Q: What does ML-r2SCAN give for La3 Sc2 Zn3 [#71]?
A: The product of resistivity and mean free path is 20.0 ×10⁻¹⁶ Ω m².

Task: estimate the ML-r2SCAN result for As3 Se2 Zr3 [#63].
Answer: product of resistivity and mean free path 33.2 ×10⁻¹⁶ Ω m²

Task: estimate the ML-r2SCAN result for Ti3Pd2Cu [Cmmm].
Answer: product of resistivity and mean free path 10.2 ×10⁻¹⁶ Ω m²

Q: What does ML-r2SCAN give for In1 Rh5 Sc12 [#227]?
A: The product of resistivity and mean free path is 41.7 ×10⁻¹⁶ Ω m².